Machine-learning estimates, not calculations

TaC (100) (Fm-3m)/Tc (10-11) (P6_3/mmc) by ML-r2SCAN+rVV10 → interfacial work of separation 3.95 J/m2
Pa-3 PdAs2(110) on P-6m2 WN(10-12) by ML-r2SCAN+rVV10 → interfacial work of separation 3.22 J/m2
W5Si3 (110) (I4/mcm)/InGaP2 (112) (P-4m2) [zincblende (110)] by ML-r2SCAN+rVV10 (remark: this method failed a lab check: work of separation) → interfacial work of separation 2.53 J/m2
HfMo2 (111) (Fd-3m)/Ba3P2O8 (0001) (R-3m) by ML-r2SCAN+rVV10 (remark: this method failed a lab check: work of separation) → interfacial work of separation 1.44 J/m2
SrPd5 (10-10) (P6/mmm)/Ni3B (010) (Pnma) by ML-r2SCAN+rVV10 → interfacial work of separation 4.01 J/m2
Im-3m Ra(100) on Cmcm NaAlF4(010) by ML-r2SCAN+rVV10 (remark: this method failed a lab check: work of separation) → interfacial work of separation 0.27 J/m2
Mo2N (001) (I4_1/amd)/MnO2 (100) (P4_2/mnm) by ML-r2SCAN+rVV10 (remark: this method failed a lab check: work of separation) → interfacial work of separation 2.83 J/m2
P4/mmm PdHg(101) on Pm-3m BaNbO3(100) by ML-r2SCAN+rVV10 → interfacial work of separation 1.43 J/m2